Compound & Symmetry & Theory & CBM effective mass [m0] \\
\hline
Mg3Sc4O9 & Pm-3m & ML-r²SCAN & 0.73 \\